Machine-learning estimates, not calculations

Compound	Symmetry	Case	Theory	Remark	Result
monoclinic HfO2	P21/c	Li interstitial with one Li atom in place of a host Hf atom as its nearest neighbour	estimated HSE06	shallow levels aren't counted	ε(+2/+1) measured down from the conduction band edge 5.36 eV
wurtzite GaN	-	Re substituting for Ga next to a vacant Ga site	ML-estimated HSE06	-	pair binding energy (Re_Ga(+1) + v_Ga(-2) → Re_Ga–v_Ga(-1)) 2.7 eV
SiC	P63mc	H_Si + V_Si complex in charge state -2, 4H	ML-r2SCAN	-	energy barrier for diffusion (excluding formation) 4.53 eV